{"compound": "Y12Hf3ZnW32", "space_group": "Pmc2_1", "method": "ML-DFT-r2SCAN", "resistivity–mean free path product along the best axis [×10⁻¹⁶ Ω m²]": 14.8}
{"compound": "La3Os2Ag", "space_group": "Amm2", "method": "ML-DFT-r2SCAN", "resistivity–mean free path product along the best axis [×10⁻¹⁶ Ω m²]": 23.4}
{"compound": "La2PdIn3", "space_group": "Fmmm", "method": "ML-DFT-r2SCAN", "resistivity–mean free path product along the best axis [×10⁻¹⁶ Ω m²]": 16.6}
{"compound": "Nb3VZn7Ni4", "space_group": "P4mm", "method": "ML-DFT-r2SCAN", "resistivity–mean free path product along the best axis [×10⁻¹⁶ Ω m²]": 13.5}
{"compound": "Li2Ca2InAgSb2N2", "space_group": "P4/mmm", "method": "ML-DFT-r2SCAN", "resistivity–mean free path product along the best axis [×10⁻¹⁶ Ω m²]": 22.6}
{"compound": "OPdCuAs", "space_group": "R3m", "method": "ML-DFT-r2SCAN", "resistivity–mean free path product along the best axis [×10⁻¹⁶ Ω m²]": 11.6}
{"compound": "ZrVP4", "space_group": "P6/mmm", "method": "ML-DFT-r2SCAN", "resistivity–mean free path product along the best axis [×10⁻¹⁶ Ω m²]": 16.0}
{"compound": "Ca3Al3ZnNi3Au9", "space_group": "R-3m", "method": "ML-DFT-r2SCAN", "resistivity–mean free path product along the best axis [×10⁻¹⁶ Ω m²]": 13.1}